Estimates only: a machine-learned model predicted what each named method would give, and no value below is a calculation or measurement. Some random noise has been added.

This section concerns In substituting for Si at the interface of Si(111) with an overlayer of TiGe<sub>2</sub> (remark: an idealized interface), whose segregation energy in ML-predicted r²SCAN is -0.9 eV.
The ML-predicted r²SCAN value of the relaxed interfacial work of separation for a layer of Ag(001) on a substrate of CuAl2-structured Ta<sub>2</sub>B(101) with 9.9 atoms/nm² of Zr sandwiched between them (remark: not checked against measurements) is 2.20 J m-2.
Note on a Cd atom occupying a Si lattice site next to a vanadium atom occupying a Si lattice site in zinc-blende SiGe (F4̄3m, No. 216, an ordered alloy): E_b (> 0 is attractive) for neutral defects with ML-predicted HSE06 is 1.3 eV.
The ML-predicted HSE06 value of the E_bind (neutral defects, > 0 is attractive) for a defect pair of vanadium at a substitutional site and an interstitial Ti atom in Si-I is about 1.73 eV.
Result for an extra Cu atom on the monolayer next to substitutional S on the Mo site in 1L MoTe<sub>2</sub>, ML-predicted HSE06 level, binding energy (energy released when two neutral defects form a neutral pair): 1.9 eV.
